Rough figures, taken from calculations and perturbed at random.

Property: φBn; system: platinum silicide/silicon(111), with Zn segregation (remark: this method failed its lab check); approximate r2SCAN with HSE06 band edges value: 0.21 eV.
In the approximate HSE06 description of a vacancy–hafnium defect pair (VLa–HfAl) in rhombohedral perovskite AlLaO₃, the charge-state transition level (-2/-1) under the CBM is 4.9 eV.
System: a fluorine–barium defect pair (FO–BaHf) in monoclinic HfO₂ (P2₁/c); functional: approximate r2SCAN; ΔE relative to the closest pair (lowest found, q = -1, d = 4.52 Å): 0.76 eV.
For Sn in place of Ge or Si at the interface of Ge on Si(001) (1.69×10¹⁴ per cm²), the approximate r2SCAN ΔE_seg (bulk Ge → interface) is 0.02 eV.
Note on a film of rhodium(111) on yttrium oxide (110) (remark: this method failed a lab check: a work of adhesion's change between two substrates): ideal work of separation (W_sep) with approximate r2SCAN+rVV10 is 1.43 J/m2.
The unrelaxed W_sep for a crystalline triniobium aluminide/a-ZrO₂ gate stack (remark: a learned potential made the glass), according to approximate r2SCAN, is about 3.1 J/m2.
Approximate r2SCAN+rVV10 unrelaxed work of adhesion for single-layer germanium monosulfide on a zirconium ditelluride electrode: about 0.17 J/m2.
The approximate r2SCAN result for the diffusional activation energy of migration of the Ga_Ru–V_Ru pair in Ru is about 4.79 eV.
Turning to S for Ge in the film (site 7, with 4 Ti and 1 Ge as neighbours) at a contact of amorphous Ti0.50Ge0.50 on Ge, sample 2, the approximate HSE06+SOC segregation energy E_seg from the bulk amounts to -3.4 eV.
Density functional theory with approximate r2SCAN puts the pairing energy ((Ga_Al-Hᵢ)′′′ formed from Ga_Al′′ + Hᵢ′, positive = bound) for a hydrogen–gallium defect pair (Hᵢ–Ga_Al) in α-Al₂O₃ (remark: Ga_Al–H_i(-3) has rearranged away from the named sites; some electrons of Ga_Al–H_i(-3) may be the host's own; some electrons of Ga_Al(-2) may be the host's own) at -0.2 eV.
The approximate r2SCAN with HSE06 band edges value of the φBp for tantalum carbide/O-terminated diamond(111) (remark: this method failed its lab check) is 2.2 eV.
In approximate HSE06, the pairing energy (neutral pair from neutral constituents, positive = bound) associated with a gallium–chlorine defect pair (GaAl–ClO) in alpha-Al₂O₃ (R3̄c) is 1.35 eV.
The approximate r2SCAN prediction for the formation energy of a vacancy of migration of the Nb_Au–V_Au pair in Au is about 0.40 eV.
